Surrogate-model predictions

1. cubic LuIr2 (111)/hexagonal Ti (0001) junction: ML-r²SCAN+rVV10 work of interfacial separation 6.16 J m-2
2. orthorhombic NbB (111)/tetragonal Sr4As2O (101) junction: ML-r²SCAN+rVV10 (remark: this method failed a lab check: work of separation) work of interfacial separation 1.62 J m-2
3. Pt(111) on LaInO3(100) (orthorhombic perovskite structure): ML-r²SCAN+rVV10 (remark: this method failed a lab check: a work of adhesion's change between two substrates) work of separation (WoS) 1.76 J m-2
4. tetragonal ZrSiS (001)/cubic Cs2SnCl6 (110) junction: ML-r²SCAN+rVV10 (remark: this method failed a lab check: work of separation) work of interfacial separation 0.25 J m-2
5. Fm-3m TbTe(100) on Pnnm NiSb2(101): ML-r²SCAN+rVV10 work of interfacial separation 1.29 J m-2
6. cubic PdGa (100)/orthorhombic LiC (101) junction: ML-r²SCAN+rVV10 (remark: this method failed a lab check: work of separation) work of interfacial separation 0.75 J m-2
7. cubic ThTe (111)/cubic Fe3Si (100) junction: ML-r²SCAN+rVV10 work of interfacial separation 2.76 J m-2
8. Fm-3m La(100) on I4/mmm TiAl3(112): ML-r²SCAN+rVV10 work of interfacial separation 2.15 J m-2
9. cubic PdSb2 (111)/tetragonal In (101) junction: ML-r²SCAN+rVV10 work of interfacial separation 2.02 J m-2
10. Pa-3 MgSe2(100) on P4/nmm SrHBr(001): ML-r²SCAN+rVV10 work of interfacial separation 0.22 J m-2
11. Pnma Nb2C(100) on Fm-3m Rh(111): ML-r²SCAN+rVV10 work of interfacial separation 4.29 J m-2
12. rhombohedral MgTiO3 (0001)/cubic ZnTe (111)B junction: ML-r²SCAN+rVV10 work of interfacial separation 0.89 J m-2
13. P6/mmm BaAg5(11-21) on Fm-3m RbI(110): ML-r²SCAN+rVV10 (remark: this method failed a lab check: work of separation) work of interfacial separation 0.39 J m-2
14. interface between Rh (001) and TiAl-terminated Ti3AlC (001) (antiperovskite structure): ML-r²SCAN+rVV10 (remark: this method has passed no lab check, and failed one on pairs that react) work of separation (WoS) 5.11 J m-2
15. tetragonal CuAu (001)/cubic LaPb3 (110) junction: ML-r²SCAN+rVV10 work of interfacial separation 2.2 J m-2
16. trigonal Ta2N (0001)/InSe (0001) [P-6m2] junction: ML-r²SCAN+rVV10 (remark: this method failed a lab check: work of separation) work of interfacial separation 1.98 J m-2
17. hexagonal Ti5Si3 (10-10)/hexagonal Ti (0001) junction: ML-r²SCAN+rVV10 work of interfacial separation 4.39 J m-2
18. P4/mbm V3B2(110) on Pnma PtSi(101): ML-r²SCAN+rVV10 work of interfacial separation 4.51 J m-2
19. Pm-3m AuZn(110) on P63/mmc Ti2AlN(0001): ML-r²SCAN+rVV10 work of interfacial separation 4.18 J m-2
20. hexagonal La (0001)/hexagonal Co (10-11) junction: ML-r²SCAN+rVV10 work of interfacial separation 3.37 J m-2
21. P-3m1 Sb2Te(0001) on Fm-3m K2O(111): ML-r²SCAN+rVV10 (remark: this method failed a lab check: work of separation) work of interfacial separation 0.43 J m-2
22. cubic NaCl (100)/rhombohedral SmSI (0001) junction: ML-r²SCAN+rVV10 work of interfacial separation 0.18 J m-2
23. orthorhombic VB (010)/orthorhombic La4O4Se3 (100) junction: ML-r²SCAN+rVV10 (remark: this method failed a lab check: work of separation) work of interfacial separation 1.74 J m-2
24. Fm-3m PaAs(100) on P63/mcm Zr5Si3(10-10): ML-r²SCAN+rVV10 work of interfacial separation 2.83 J m-2
25. cubic Yb (111)/hexagonal ScB2 (0001) junction: ML-r²SCAN+rVV10 work of interfacial separation 3.87 J m-2
26. Cmcm TaB(010) on P63mc GaN(10-10): ML-r²SCAN+rVV10 (remark: this method failed a lab check: work of separation) work of interfacial separation 3.62 J m-2
27. cubic Sr3SnO (110)/monoclinic MgWO4 (010) junction: ML-r²SCAN+rVV10 (remark: this method failed a lab check: work of separation) work of interfacial separation 0.76 J m-2
28. tetragonal Sn (110)/orthorhombic NiB (111) junction: ML-r²SCAN+rVV10 work of interfacial separation 1.78 J m-2
29. cubic ThO2 (110)/cubic Cu3TaSe4 (110) junction: ML-r²SCAN+rVV10 work of interfacial separation 0.89 J m-2
30. cubic KMgH3 (110)/cubic K2Te (110) junction: ML-r²SCAN+rVV10 work of interfacial separation 0.5 J m-2
31. monoclinic HgCdO2 (100)/tetragonal YVO4 (100) junction: ML-r²SCAN+rVV10 work of interfacial separation 1.11 J m-2
32. tetragonal MnPd (001)/cubic LaMg (100) junction: ML-r²SCAN+rVV10 work of interfacial separation 2.85 J m-2